ML estimates.

Calculations on O-terminated diamond (001) with a BeCu overlayer with ML-DFT (r2SCAN) yield an interfacial energy per unit area (γ_int) of -4.62 J/m^2.
With ML-DFT (r2SCAN), we obtain for AlP (001) with a ZrRuSi overlayer an interfacial energy per unit area (γ_int) of 0.82 J/m^2.
With ML-DFT (r2SCAN), we obtain for ZnO (000-1) with a HfAl3 overlayer an interfacial energy per unit area (γ_int) of -3.74 J/m^2.
Calculations on GaN (0001) with a ZrN overlayer with ML-DFT (r2SCAN) yield an interfacial energy per unit area (γ_int) of 0.66 J/m^2.
With ML-DFT (r2SCAN), we obtain for RuB2 on Si(110) an interfacial energy per unit area (γ_int) of 0.97 J/m^2.
Calculations on OsO2 on AlN(000-1) with ML-DFT (r2SCAN) yield an interfacial energy per unit area (γ_int) of -3.15 J/m^2.
Calculations on O-terminated diamond (001) with a CuAl2 overlayer with ML-DFT (r2SCAN) yield an interfacial energy per unit area (γ_int) of -4.49 J/m^2.
With ML-DFT (r2SCAN), we obtain for ZnO (000-1) with a NiB overlayer an interfacial energy per unit area (γ_int) of 0.87 J/m^2.
With ML-DFT (r2SCAN), we obtain for c-BN (110) with a TiSi overlayer an interfacial energy per unit area (γ_int) of 2.87 J/m^2.
Calculations on ZnO (10-10) with a Zr overlayer with ML-DFT (r2SCAN) yield an interfacial energy per unit area (γ_int) of -6.01 J/m^2.
Calculations on Si (111) with a HfMo2 overlayer with ML-DFT (r2SCAN) yield an interfacial energy per unit area (γ_int) of 0.09 J/m^2.
With ML-DFT (r2SCAN), we obtain for Ga2AsSb (001) with a TaPt3 overlayer an interfacial energy per unit area (γ_int) of 0.74 J/m^2.